ML-DFT (r2SCAN) predicts that LaAu2GaCo (P4/nmm) has a bare plasma frequency ω_pl of 3.2 eV.
ML-DFT (r2SCAN) predicts that rhombohedral V2GaSb (R-3m, rhombohedral) has a bare plasma frequency ω_pl of 2.1 eV.
ML-DFT (r2SCAN) predicts that Rh2ZrGe (Fm-3m) has a bare plasma frequency ω_pl of 4.1 eV.
ML-DFT (r2SCAN) gives orthorhombic Ca6Ag5Sn (Immm, orthorhombic) a bare plasma frequency ω_pl of 4.0 eV.
ML-DFT (r2SCAN) gives Ti6CuGa (Pmna) a bare plasma frequency ω_pl of 2.1 eV.
ML-DFT (r2SCAN) predicts that Sc4Pt2Ag (R-3m) has a bare plasma frequency ω_pl of 3.3 eV.
ML-DFT (r2SCAN) predicts that tetragonal Sc2IrPd3Sn4 (P-4m2, tetragonal) has a bare plasma frequency ω_pl of 4.0 eV.
ML-r²SCAN+rVV10 predicts that monoclinic Y5Te10P2S5 (C2/m, monoclinic) has a bare plasma frequency ω_pl of 3.1 eV.
ML-DFT (r2SCAN) predicts that trigonal Nb5Zn8In12 (P3m1, trigonal) has a bare plasma frequency ω_pl of 2.7 eV.
ML-DFT (r2SCAN) gives hexagonal Hf4Ti3Si7AuC2 (P-6m2, hexagonal) a bare plasma frequency ω_pl of 3.0 eV.
ML-DFT (r2SCAN) predicts that rhombohedral CaMg2Au2Sn2 (R-3m, rhombohedral) has a bare plasma frequency ω_pl of 4.5 eV.
ML-DFT (r2SCAN) predicts that Pt2GaAl3 (Pm) has a bare plasma frequency ω_pl of 5.9 eV.
ML-DFT (r2SCAN) predicts that monoclinic Ti3Fe5P4 (Pm, monoclinic) has a bare plasma frequency ω_pl of 1.3 eV.
ML-DFT (r2SCAN) predicts that monoclinic La5Co2Au5 (C2/m, monoclinic) has a bare plasma frequency ω_pl of 2.2 eV.
ML-DFT (r2SCAN) predicts that Mg14Tl7Ga4Sn2 (P-31m) has a bare plasma frequency ω_pl of 5.3 eV.
ML-DFT (r2SCAN) predicts that Nd12HfIn3Te10 (I4/mmm) has a bare plasma frequency ω_pl of 2.4 eV.